Rough figures, taken from calculations and perturbed at random.

Entry for a Σ27(552) molybdenum grain boundary with sulfur replacing the host atom at the crowded site: approximate r2SCAN (VASP, on a learned potential's structure, cutoff ev: 450, mesh ang: 32, semicore: True) segregation energy normalised per defect = -2.89 eV.
The approximate r2SCAN (Ansatz, on a learned potential's structure, coarse mesh) functional places the segregation energy normalised per defect for a Σ19(116) grain boundary in W with B at interstitial site 2 at about -3.93 eV.
Result for a Σ5(210) grain boundary in Ir with P at interstitial site 1 and B at interstitial site 2 (2-fold supercell), approximate DFT-r2SCAN level, segregation energy normalised per defect: -1.46 eV.
Entry for the Ru (20-21) GB with S_i (site 1) + O_Ru (loose site): approximate DFT-r2SCAN segregation energy normalised per defect = -1.4 eV.
We report the approximate DFT-r2SCAN segregation energy normalised per defect for the H-doped Rh Σ11(113) grain boundary (interstitial site 1, 2-fold cell) as -0.61 eV.
The approximate DFT-r2SCAN functional places the segregation energy normalised per defect for a Σ11(332) grain boundary in molybdenum with carbon in interstice 3 and host atoms replaced by carbon at the large-volume site and oxygen at the small-volume site at -0.8 eV.
For the segregation energy normalised per defect of a Σ19(331) boundary in iridium with the atom at its large-volume site removed, approximate DFT-r2SCAN yields -1.59 eV.
The value we adopt for the approximate DFT-r2SCAN segregation energy normalised per defect of a (11-21) grain boundary in Ru with O in hole 1 is -1.11 eV.
What does approximate r2SCAN (Ansatz, relaxing) give for the segregation energy normalised per defect of the S-doped Ru (10-13) GB (substitutional, loose + tight sites, 2× cell)? -0.7 eV.
Turning to the C-segregated Σ5(210) GB of Cu (2-fold cell, interstitial position 1), the approximate r2SCAN (Ansatz, on a learned potential's structure, grain ang: 15, mesh ang: 48, relaxed ang: 10) segregation energy normalised per defect amounts to about -1.4 eV.
The short answer is that the approximate DFT-r2SCAN segregation energy normalised per defect for a Σ19(116) grain boundary in W, second form, with H for its roomy atom is 1.14 eV.
Property: segregation energy normalised per defect; system: a Σ3 twist (110) grain boundary in Mo with O in hole 1 and O in hole 2 and O for its roomy atom; approximate r2SCAN (Ansatz, relaxing) value: about -1.72 eV.
The predicted segregation energy normalised per defect for a Σ13(510) grain boundary in Mo with S for its tight atom, using approximate DFT-r2SCAN, is -2.33 eV.
The approximate DFT-r2SCAN prediction for the segregation energy normalised per defect of a Σ = 3 (111) boundary in iridium with one Si_Ir per 3× cell at the site of large free volume is 0.0 eV.
The approximate DFT-r2SCAN value of the segregation energy normalised per defect for a Ru (10-15) grain boundary with interstitial C at sites 1 and 2 and substitutional O at the tight site is about -2.02 eV.
The approximate DFT-r2SCAN value of the segregation energy normalised per defect for a Σ11(113) iridium grain boundary with hydrogen segregated to interstices 1 and 2 is -0.17 eV.
